## non-crystalline tin silicon aluminum oxide (Sn₀.₆₁Si₀.₂₁Al₀.₁₈O₁.₉₁)
ML-r2SCAN+rVV10 results
remark: a learned potential made the glass
E_form: -2.19 eV per atom